Estimates for ideal, clean interfaces

According to estimated r2SCAN+rVV10, the cubic GaAs (110)/tetragonal Cu2S (100) interface has an interface separation energy of 0.68 J m⁻².
At the estimated r2SCAN+rVV10 level, the rutile IrO2 (101)/Heusler Co2FeGa (111) interface shows an interface separation energy of 4 J m⁻².
At the estimated r2SCAN+rVV10 level, the body-centered tetragonal In (110)/SiO2 (001) (P43212) interface (remark: this method failed a lab check: work of separation) shows an interface separation energy of 1.66 J m⁻².
At the estimated r2SCAN+rVV10 level, the cubic LaPt2 (100)/orthorhombic K2Se3 (010) interface (remark: this method failed a lab check: work of separation) shows an interface separation energy of 2.48 J m⁻².